# Learned estimates of DFT results (not calculations)

- MnFeHfN3(20-21) surface (#186): ML-DFT (r2SCAN) γ_surf 1.71 J/m²
- aluminum antimonide/In0.25Al0.75As0.1875Sb0.8125 heterojunction, pseudomorphic on In0.875Al0.125As(001): ML-HSE06 + spin-orbit coupling (remark: this method failed a lab check) band offset CBM(second layer) − CBM(first layer) 0.04 eV
- interface between gold diantimonide and 3C-SiC (001): ML-r2SCAN with HSE06 band edges (remark: this method failed a lab check) Schottky barrier to the conduction band 0.39 eV
- KOsBeH7 (#91), C atom occupying a H lattice site: ML-r2SCAN with HSE06 band edges (remark: further charges may be stable) charge-state transition level (-/0) referenced to the VBM 2.57 eV